Crystal & Space group & Method & Estimated bandgap [eV] \\
\hline
Ca$_{3}$MnO$_{5}$ & C2/m & ML-HSE06 & 3.27 \\